| Compound | Symmetry | Case | Functional | Remark | Result |
|---|---|---|---|---|---|
| Ba0.5Ca0.5Sn0.5Ti0.5O3/PbTi0.25Ge0.75O3 on Sr0.5Pb0.5TiO3(001) | - | - | an ML model of a dielectric-dependent hybrid + SOC | this method failed a lab check | valence band offset of Ba₀.₅Ca₀.₅Sn₀.₅Ti₀.₅O₃ with respect to PbTi₀.₂₅Ge₀.₇₅O₃ -1.4 eV |
| B2 Mg2 Se5 | P1̄, triclinic | selenium self-interstitial | ML-DD-RSH-CAM | further charges may be stable | (1+/0) thermodynamic transition level above the valence band edge 0.8 eV |
| InAs/Al0.25Ga0.75As0.25Sb0.75 on GaSb(001) | - | - | ML-HSE06 + SOC | this method failed a lab check | conduction band offset of Al₀.₂₅Ga₀.₇₅As₀.₂₅Sb₀.₇₅ with respect to InAs 0.8 eV |
| K3Ta2ZnIrO10 | P-1 | - | ML-r²SCAN | - | conduction-band effective mass 10 m0 |
| β-Al₁.₂₅In₀.₂₅Ga₀.₅O₃/β-Al₀.₂₅In₀.₅Ga₁.₂₅O₃ heterojunction, strained to β-Ga₂O₃ (2̄01) | - | - | an ML model of a dielectric-dependent hybrid + SOC | this method failed a lab check | valence band offset of β-Al₁.₂₅In₀.₂₅Ga₀.₅O₃ with respect to β-Al₀.₂₅In₀.₅Ga₁.₂₅O₃ -0.5 eV |
| Mg3CdS4 | Pmn21 | at 300 K | ML-r2SCAN+rVV10 | - | kL (no isotope scattering) 9 W/m-K |
| Hf1 Ni2 S6 Zr1 | C2/m, monoclinic | temperature: 300 | ML-r²SCAN | - | direction-averaged phonon thermal conductivity of the isotopically pure crystal at 300 K from the Boltzmann transport equation with r2SCAN 5 W/m-K |
| rhombohedral Bi (011̄2)/hexagonal YSF (0001) interface | - | - | ML-r2SCAN+rVV10 | this method failed a lab check | work of interfacial separation 0.3 J/m^2 |
| Li2 O4 Zn3 | I4̄3m, cubic | - | ML-HSE | - | ε∞ 3.4 |
| Ag2 Hf10 Mg3 Y5 | P3, trigonal | - | ML-r²SCAN | - | intraband plasma frequency 1.8 eV |
| As1 Be1 Ga1 Te1 | R3m, rhombohedral | - | ML-HSE | - | predicted bandgap 1.7 eV |
| Ca2 N4 Sr1 W1 | Pbca, orthorhombic | gold substituting for calcium | an ML model of the study of a defect (r2SCAN, against HSE06's band edges, with one trapped carrier's self-interaction removed) | further charges may be stable | defect formation energy at mid-gap under the most favorable growth conditions 2.8 eV |
| SiO2 | C2221 | F on O's site | ML-DD-RSH-CAM | further charges may be stable | (0/1−) thermodynamic transition level above the valence band edge 7.8 eV |
| Ge1 In4 O8 | C2/m, monoclinic | - | ML-r²SCAN | - | r2SCAN electronic dielectric constant 4.0 |
| Au2 Ni1 Rb1 | R3̄m, rhombohedral | (101̄7) facet | ML-r²SCAN | - | E_vac − EF 2.8 eV |
| Al2 O15 Te4 Th2 | P2₁/c, monoclinic | - | ML-HSE | - | predicted bandgap 4.6 eV |
| In3 Pb1 Sn1 | C2/m, monoclinic | (201) facet | ML-r2SCAN+rVV10 | - | E_vac − EF 4.0 eV |
| Ag6 As4 B3 S12 | R3, rhombohedral | - | ML-r²SCAN | - | static dielectric constant κ 10 |
| B2 Ba1 O6 Ti1 | R3̄, rhombohedral | - | ML-r2SCANh | - | static dielectric constant κ 17 |
| Cu1 Ga2 Y1 | Cmcm, orthorhombic | - | ML-r²SCAN | - | intraband plasma frequency 4.5 eV |
| film of hexagonal SrIn₂P₂ (0001) on orthorhombic Ca₃Ti₂O₇ (110), fit 2 | - | - | ML-r2SCAN+rVV10 with HSE06 band edges | - | valence band offset of SrIn₂P₂ with respect to Ca₃Ti₂O₇ 3.3 eV |
| CuGa3TeS4 | P1 | Ga migration by the vacancy mechanism, charge: 2, path: the easiest | ML-r2SCAN+rVV10 on a learned potential's paths | - | migration barrier 1.1 eV |
| Co1 Hf1 K1 S3 | P2₁/m, monoclinic | - | ML-r²SCAN | - | predicted bandgap 0.4 eV |
| P4/nmm LaOBr(001) on Fm-3m KI(100) | - | - | ML-r2SCAN+rVV10 with HSE06 band edges | - | valence band offset of LaOBr with respect to KI -1.6 eV |
| Ge1 In1 Te3 | R3̄, rhombohedral | bromine substituting for tellurium, in the growth environment that most promotes this defect | ML-r2SCAN+rVV10 with HSE06 band edges | further charges may be stable | formation energy for EF in the middle of the band gap 0.4 eV |
| Ge1 P1 Sc4 Se2 | P1, triclinic | - | ML-r²SCAN | - | shear modulus G 57 GPa |
| Ir alloyed with Al (T = 750 K) | - | - | ML-r²SCAN | - | grain boundary segregation free energy -0.2 eV |
| Al4 Ge1 O8 | C2/m, monoclinic | vacancy on the germanium sublattice, in the growth environment that most promotes this defect | ML-r2SCAN with HSE06 band edges | further charges may be stable | formation energy for EF in the middle of the band gap 6.3 eV |
| Mg1 Sr1 Te2 | Pnma, orthorhombic | - | ML-DD-r2SCANH with spin-orbit coupling | - | predicted bandgap 2.5 eV |
| BaAcGdZrO6 | P1 | - | ML-r²SCAN | - | heat of formation -3.6 eV atom⁻¹ |
| Au (001)/La₂SiO₅ (1̄01) | - | - | ML-r2SCAN+rVV10 | this method failed a lab check | work of separation (WoS) 0.8 J/m^2 |
| As2 Ca1 Hf1 | R3̄m, rhombohedral | (101̄4) facet | an ML model of the study of adsorption in HSE06+D4 (starting from r2SCAN's structures) | - | ΔE_ads of H (HSE06-D4) 0.6 eV |